Estimates for ideal, clean interfaces

[surrogate r2SCAN+rVV10] fcc Ni(111) on a cubic NbC(100) substrate: work of interfacial separation = 3.11 J m-2
[surrogate r2SCAN+rVV10] Ce(111) coating on Si-terminated X1 oxyorthosilicate-structured La₂SiO₅(010) (remark: this method failed a lab check: a work of adhesion's change between two substrates): work of separation (WoS) = 1.28 J m-2
[surrogate r2SCAN+rVV10] hexagonal Mg(0001) on a rhombohedral GaF₃(0001) substrate (remark: this method failed a lab check: work of separation): work of interfacial separation = 2.07 J m-2
[surrogate r2SCAN+rVV10] TiAl(101) coating on Ga₂O₃(100) (β-gallia type) (remark: this method failed a lab check: a work of adhesion's change between two substrates): work of separation (WoS) = 1.29 J m-2
[surrogate r2SCAN+rVV10] P4/mmm TiAl(101) on Pnma SnS(100) (remark: this method failed a lab check: work of separation): work of interfacial separation = 1.61 J m-2
[surrogate r2SCAN+rVV10] hexagonal Sr(0001) on a rhombohedral KLaO₂(101̄4) substrate (remark: this method failed a lab check: work of separation): work of interfacial separation = 0.42 J m-2
[surrogate r2SCAN+rVV10] I-42d CuGaS2(101) on Pn-3m Cu2O(110): work of interfacial separation = 1.25 J m-2
[surrogate r2SCAN+rVV10] Sc(0001) on B-ended TiB2(0001) (aluminium diboride structure) (remark: this method has passed no lab check, and failed one on pairs that react): work of separation (WoS) = 6.08 J m-2
[surrogate r2SCAN+rVV10] hexagonal Cd(101̄1) on a tetragonal CdSnAs₂(110) substrate (remark: this method failed a lab check: work of separation): work of interfacial separation = 1.06 J m-2
[surrogate r2SCAN+rVV10] β′-TaRu(101) on a hexagonal BaAg₅(101̄0) substrate: work of interfacial separation = 2.67 J m-2
[surrogate r2SCAN+rVV10] β-K₂SO₄(001) on a rhombohedral Ca₂PI(0001) substrate: work of interfacial separation = 0.14 J m-2
[surrogate r2SCAN+rVV10] fcc Co(111) on a B2 HoRh(111) substrate: work of interfacial separation = 3.49 J m-2
[surrogate r2SCAN+rVV10] orthorhombic YGe₃(001) on a hexagonal MoC(101̄0) substrate: work of interfacial separation = 2.77 J m-2
[surrogate r2SCAN+rVV10] R-3c LaCuO3(11-20) on P63/mmc Mg(0001): work of interfacial separation = 5.57 J m-2
[surrogate r2SCAN+rVV10] hexagonal Ti₅Si₃(101̄0) on a monoclinic AlNbO₄(110) substrate (remark: this method failed a lab check: work of separation): work of interfacial separation = 2.54 J m-2
[surrogate r2SCAN+rVV10] Pm-3m HoTl(100) on I-4 ZnGa2Se4(100) (remark: this method failed a lab check: work of separation): work of interfacial separation = 2.13 J m-2
[surrogate r2SCAN+rVV10] Fdd2 Ag2O3(010) on F-43m BP(110): work of interfacial separation = 4.79 J m-2
[surrogate r2SCAN+rVV10] monoclinic Ni₅Ge₃(100) on a cubic Si(111) substrate (remark: this method failed a lab check: work of separation): work of interfacial separation = 3.3 J m-2
[surrogate r2SCAN+rVV10] rhombohedral KSmS₂(0001) on an orthorhombic CaSO₄(001) substrate: work of interfacial separation = 0.23 J m-2
[surrogate r2SCAN+rVV10] tetragonal Pd₄Se(110) on a CsCl-type HoHg(100) substrate: work of interfacial separation = 4.28 J m-2
[surrogate r2SCAN+rVV10] fcc Cu(110) on a pyrochlore Bi₂Ru₂O₇(110) substrate: work of interfacial separation = 2.19 J m-2
[surrogate r2SCAN+rVV10] tetragonal Zr₂Si(211) on an AlB2-type YbSi₂(101̄1) substrate: work of interfacial separation = 2.44 J m-2
[surrogate r2SCAN+rVV10] orthorhombic CrB(010) on a γ′-Cu₃Al(021) substrate: work of interfacial separation = 3.47 J m-2
[surrogate r2SCAN+rVV10] cubic Ca(111) on a cubic K₂PdCl₆(111) substrate (remark: this method failed a lab check: work of separation): work of interfacial separation = 3.46 J m-2